Machine-learning estimates, not calculations

We ran ML-r2SCAN+rVV10 on Y₂C₃(110) grown on orthorhombic perovskite BaTiO₃(010) (remark: this method failed a lab check: work of separation) and found that its work of interfacial separation is 2.01 J m⁻².
We ran ML-r2SCAN+rVV10 on Rb₂PtS₂(013) grown on AlP(110) and found that its work of interfacial separation is 0.67 J m⁻².
We ran ML-r2SCAN+rVV10 on Mo₂GaC(101̄0) grown on Cu(110) and found that its work of interfacial separation is 2.19 J m⁻².
We ran ML-r2SCAN+rVV10 on Al(110) grown on Sm₂O₂S(0001) (remark: this method failed a lab check: work of separation) and found that its work of interfacial separation is 1.29 J m⁻².
We ran ML-r2SCAN+rVV10 on ZrS₂(0001) grown on HoNiSb(110) and found that its work of interfacial separation is 1.13 J m⁻².
We ran ML-r2SCAN+rVV10 on I4/mcm Nb5Ge3(110) on Pm-3m FeNi3(110) and found that its work of interfacial separation is 4.83 J m⁻².
When Hf(101̄0) grown on Ge₂ON₂(110) is calculated with ML-r2SCAN+rVV10 (remark: this method failed a lab check: work of separation), the work of interfacial separation is 3.64 J m⁻².
When Ti₅Si₃(101̄0) grown on SiO₂(110) (I4̄2d) is calculated with ML-r2SCAN+rVV10 (remark: this method failed a lab check: work of separation), the work of interfacial separation is 2.73 J m⁻².